Machine-learning estimates (not calculations)

Calculations on a film of rhenium(0001) on carbon(110) (diamond structure) with ML-r2SCAN+rVV10 with HSE06 band edges yield an n-type barrier height of 4.21 eV. Calculations on O on Se's site in InGa2Se4 (P-3m1) with ML-r2SCAN with HSE06 band edges (remark: further charges may be stable) yield a (+1/0) charge transition level above the VBM of 0.20 eV.